Surrogate-model predictions

At the estimated HSE06 level, the C-Ni pair (C_N–Ni_Al) in wurtzite AlN [#186] (remark: shallow levels aren't counted) shows a transition level above valence band (+2/0) of 1.09 eV.